Properties predicted by machine learning for possibly hypothetical materials (not calculations).

We ran ML-r2SCAN+rVV10 on the CuZn(110)–1L-PtTe₂ interface and found that its energy per unit area to separate the interface into unrelaxed slabs is 1.0 J/m^2.

We ran ML-r2SCAN+rVV10 on the (111) facet of wüstite (iron monoxide) and found that its work function is 4.5 eV.

We ran ML-HSE06 on a learned potential's paths on Ca hopping between interstitial positions in calcium monosulfide in Fm3̄m (ion charge: 2, path: the easiest) and found that its migration barrier is 1.0 eV.

We ran ML-HSE06 on a (001)-oriented CuAs₂ surface in P2₁/c (from the bulk band edges) and found that its ionization potential is 5.0 eV.

We ran ML-r2SCAN+U and HSE06 on CoZnCaF₆ in P3̄1c and found that its ε(0) is 7.

When Ag₂TmLa₅C₃ in I4̄2m is calculated with ML-r2SCAN+rVV10, the enthalpy of formation is -0.2 eV per atom.

When a (013)-oriented IrBi₃S₆ surface in P2₁/m is calculated with ML-r²SCAN, the ionization potential is 4.9 eV.

We ran ML-r2SCAN+rVV10 with HSE06 band edges on the interface between Ir(001) and La-ended La₂SiO₅(010) (X1 oxyorthosilicate type) and found that its electron Schottky barrier is 3.1 eV.

We ran ML-r2SCAN with hybrid band edges on amorphous Ho0.8Nd0.2O1.5 on GaN (remark: a learned potential made the glass; this method failed a lab check; 4f levels left out) and found that its conduction band offset (Ho₀.₈Nd₀.₂O₁.₅ relative to GaN) is 1.3 eV.

We ran ML-r²SCAN on Bi/Ti site exchange in Bi₂TaTi in P2₁/m (charge: 0) and found that its defect formation energy E_form of a closely spaced antisite pair is 2.8 eV.

We ran ML-r2SCAN+D3 on a-As–Te–Se (26 at.% As, 31 at.% Te and 43 at.% Se) (remark: a learned potential made the glass) and found that its predicted bandgap energy with band tails omitted is 1.3 eV.

We ran ML-r2SCAN+rVV10 on a (110)-oriented Pt₂Mg surface in Fd3̄m and found that its work function is 4.6 eV.

When a neutral Zr vacancy in Zr2TiN4 in Cmc21 (Zr-rich) is calculated with ML-r²SCAN, the formation energy E_f is 8.1 eV.

We ran ML-HSE06 on Re3P7 in Im-3m and found that its predicted band gap E_g is 0.0 eV.

When a CuZr gate electrode on amorphous Al₂O₃ is calculated with ML-r²SCAN (remark: a learned potential made the glass; this method failed a lab check), the metal gate effective work function is 3.7 eV.

When a-B₀.₅₉Ta₀.₄₁Ox is calculated with ML-r2SCAN+rVV10 (remark: a learned potential made the glass), the Young's modulus is 62 GPa.

We ran ML-r2SCAN+rVV10 on NaBr(110) covered by Cu₂SnTe₃(010), fit 2 (remark: this method failed a lab check) and found that its interface separation energy is 0.2 J/m^2.

We ran ML-r²SCAN on SrY3Ge8CN13 in P3 and found that its bulk elastic modulus is 142 GPa.

When ordered K₀.₂₅Rb₁.₅Na₀.₂₅AgSb in Pm is calculated with ML-r2SCAN and r2SCAN+rVV10, the high-frequency dielectric constant is 6.4.

We ran ML-r2SCAN+rVV10 on Rb2Na2TeSe in P4mm and found that its effective mass of holes is 1.6 mₑ.

When a Mo₂B/Si(111) Schottky contact, with P segregation is calculated with ML-r2SCAN with HSE06 band edges (remark: this method failed a lab check), the electron Schottky barrier is 0.5 eV.

We ran ML-r²SCAN on ZnPd₆Si in I4/mmm and found that its predicted band gap E_g is 0.0 eV.

When a LaPt₂/CdSe(0001) Schottky contact is calculated with ML-r²SCAN, the interface energy is -0.4 J/m^2.

We ran ML-r²SCAN on Ni₃Zn₃Li₆Sb₄P₂ in F4̄3m and found that its unscreened plasma frequency is 3.6 eV.

We ran ML-r²SCAN on a-La-Si-Al-O-N (cation ratio La:Si:Al = 46:41:13, N/(N+O) = 0.37) (remark: a learned potential made the glass) and found that its energy of formation per atom is -2.6 eV per atom.

When YSe(100) on top of Si₂CN₄(100) is calculated with ML-r2SCAN+rVV10 with HSE06 band edges (remark: this method failed a lab check), the electron Schottky barrier is 2.5 eV.

When Ga_Zn in Zn₂Li₃SbO₆ in C2/m (at the allowed chemical potentials that minimize its formation energy) is calculated with ML-r2SCAN with HSE06 band edges (remark: further charges may be stable), the energy of defect formation with the Fermi level at the gap centre is -0.3 eV.

We ran ML-r²SCAN on a (112)-oriented Pt₂Be₃MgS₈ surface in Cmm2 and found that its surface energy per unit area is 0.8 J/m^2.

We ran ML-r2SCAN+rVV10 on As₂Se₃(010) covered by CaWO₄(001), fit 2 (remark: this method failed a lab check) and found that its interface separation energy is 0.3 J/m^2.

When the (121) surface of TlTeF5 in Pnma (from the bulk band edges) is calculated with ML-r2SCAN+rVV10, the ionization potential is 7.6 eV.

When V₅B₂S₂ in Cmce is calculated with ML-r2SCAN+rVV10, the predicted band gap E_g is 0.0 eV.

We ran ML-PBEsol+U on sodium tetrahydroxidozincate in P2₁/c (remark: without LO-TO splitting) and found that its highest Γ-point phonon frequency is 3713 cm⁻¹.